Estimates, from a fitted model

# ML-estimated lattice constant [Å]; ML-estimated modulus of rigidity [GPa]; ML-estimated energy of formation [eV/atom]; ML-estimated melting temperature [kelvin]
rhombohedral MnInAsS4 (space group R-3m, No. 166) 6.40 17.6 -0.61 1100
cubic Na2KNiBr6 (space group Fm-3m, No. 225) 9.59 6.9 -1.35 740
hexagonal CsFe3Se2O6F6 (space group P63mc, No. 186) 7.06 21.8 -1.91 910
Al14VCu5HO28 (space group P-3m1) 7.12 95 -2.82 1800
tetragonal Tb0.95Gd0.05Co9Si4 (space group I4/mcm, No. 140) 7.90 89 -0.49 1700
Si2CrPb2BrO7 (space group P4bm) 9.11 33.7 -2.27 1500
tetragonal AsFe(BaO3)2 (space group P4mm, No. 99) 5.960 49.0 -2.39 1600
hexagonal TiAu5 (space group P6/mmm, No. 191) 5.346 40.9 -0.19 1300
Zn3Co0.8Pd0.2N0.92 (space group Pm-3m) 5.195 56 -0.23 1100
Rh15Ga2S15 (space group Pm-3m) 7.77 52 -0.50 1400
cubic CoBiTe (space group P213, No. 198) 6.77 49.9 -0.16 1100
trigonal Li4Mn2Sb5 (space group P-3m1, No. 164) 5.710 19.3 -0.39 880
trigonal YZnAgAs2 (space group P-3m1, No. 164) 4.194 37.4 -0.74 1400
Fe2HgO4 (space group Fd-3m) 8.86 42.6 -1.34 1400
Lu0.94Gd0.06 (space group P63/mmc) 4.368 29.4 -0.12 1800
rhombohedral Ca3AlOsO6 (space group R-3c, No. 167) 8.87 65 -2.80 1900